Properties predicted by machine learning

With ML-DFT-r2SCAN, we obtain for crystalline Mo3Co on amorphous HfO2 (remark: a learned potential made the glass) an unrelaxed interfacial separation energy per unit area of 2.69 J m-2.
With ML-DFT-r2SCAN, we obtain for Y3Mg3Cu3MoS3O9 (P23) a heat of formation of -2.42 eV per atom.
Calculations on Y8PtAg2 (C2/m) with ML-DFT-r2SCAN yield a predicted electronic band gap of 0.00 eV.
With ML-DFT-r2SCAN, we obtain for Mg2Sb2O7 (Fd-3m) an εs of 14.3.
With ML-r2SCAN+rVV10, we obtain for melt-quenched amorphous (B2O3)0.362(P2O5)0.177(HfO2)0.231(MgO)0.231 (remark: a learned potential made the glass) a formation energy of -2.79 eV per atom.
With ML-DFT-r2SCAN, we obtain for LiBePS4 (I-4) an isotopically pure average lattice thermal conductivity at 300 K (r2SCAN, BTE) of 8.1 W m⁻¹ K⁻¹.
Calculations on C4H16As2N2O8 (P21) with ML-r2SCAN+rVV10 yield an effective mass (holes) of 8.9 mₑ.
Calculations on melt-quenched amorphous (GeO2)0.515(Ga2O3)0.17(ZnO)0.316 with ML-DFT-r2SCAN (remark: a learned potential made the glass) yield a low-frequency dielectric constant of 10.1.
Calculations on a dilute solid solution of manganese in hafnium (Hf) (P6/mmm) with ML-DFT-r2SCAN yield a solution energy referenced to the solute's elemental chemical potential of 0.48 eV.
With an ML model of the study of a defect (r2SCAN, against HSE06's band edges), we obtain for substitutional Sn on the B site in silver metaborate (AgBO2) (Cc) (remark: further charges may be stable) a ΔHf of the defect at EF = E_VBM + Eg/2 in its most favorable growth limit of 2.13 eV.
Calculations on O in the Co matrix (T = 800 K) with ML-DFT-r2SCAN yield a GB segregation free energy of -1.00 eV.
With ML-BEEF-vdW, on RPBE's structures, we obtain for the (10-14) surface of RbPrO2 (R-3m) a H adsorption energy (BEEF-vdW) of 0.57 eV.